Estimated by a model fitted to DFT

Cmcm ScSi(111) on P-3m1 PtSe2(0001) was studied in ML-estimated r2SCAN+rVV10, where its ideal work of separation (W_sep) equals 1.01 J/m².
Within ML-estimated r2SCAN+rVV10, a fcc Au(100)/tetragonal TaO2(110) junction is found to have an ideal work of separation (W_sep) of 1.4 J/m².
Within ML-estimated r2SCAN+rVV10, a Sc(0001)/orthorhombic perovskite-structured CaZrO3(001) stack (remark: this method failed a lab check: a work of adhesion's change between two substrates) is found to have a separation work of 2.29 J/m².
a tetragonal Nb5Te4(110)/cubic InAs(110) junction was studied in ML-estimated r2SCAN+rVV10 (remark: this method failed a lab check: work of separation), where its ideal work of separation (W_sep) equals 0.49 J/m².
Within ML-estimated r2SCAN+rVV10, a sillenite Bi12SiO20(100)/cubic SrSe(100) junction is found to have an ideal work of separation (W_sep) of 0.83 J/m².
Within ML-estimated r2SCAN+rVV10, a η′-Cu6Sn5(001)/fcc Pt(111) junction is found to have an ideal work of separation (W_sep) of 3.17 J/m².
a fcc Ac(110)/bcc Mo(100) junction was studied in ML-estimated r2SCAN+rVV10, where its ideal work of separation (W_sep) equals 2.52 J/m².
a zinc-blende AlSb(110)/cubic C(110) junction was studied in ML-estimated r2SCAN+rVV10, where its ideal work of separation (W_sep) equals 2.99 J/m².
Within ML-estimated r2SCAN+rVV10, Pm-3m PdCu3(111) on Pnma BaCO3(100) (remark: this method failed a lab check: work of separation) is found to have an ideal work of separation (W_sep) of 0.73 J/m².
Within ML-estimated r2SCAN+rVV10, a cubic Fe(100)/hexagonal Mo2GaC(0001) junction is found to have an ideal work of separation (W_sep) of 5.01 J/m².
Fm-3m Fe3Si(110) on Pnma CaH2(011) was studied in ML-estimated r2SCAN+rVV10 (remark: this method failed a lab check: work of separation), where its ideal work of separation (W_sep) equals 1.89 J/m².
an anti-ThCr2Si2-type Gd2BiO2(001)/tetragonal ZnF2(100) junction was studied in ML-estimated r2SCAN+rVV10 (remark: this method failed a lab check: work of separation), where its ideal work of separation (W_sep) equals 2.44 J/m².
a C15 ZrW2(110)/tetragonal TiAl(110) junction was studied in ML-estimated r2SCAN+rVV10, where its ideal work of separation (W_sep) equals 4.03 J/m².
a trigonal SiTe2(0001)/orthorhombic Sb2S3(100) junction was studied in ML-estimated r2SCAN+rVV10 (remark: this method failed a lab check: work of separation), where its ideal work of separation (W_sep) equals 0.21 J/m².
a hexagonal HfB2(10-11)/hexagonal Ta5N6(0001) junction was studied in ML-estimated r2SCAN+rVV10, where its ideal work of separation (W_sep) equals 3.15 J/m².
a Pb(111)/wolframite-structured InTaO4(−111) stack was studied in ML-estimated r2SCAN+rVV10 (remark: this method failed a lab check: a work of adhesion's change between two substrates), where its separation work equals 0.56 J/m².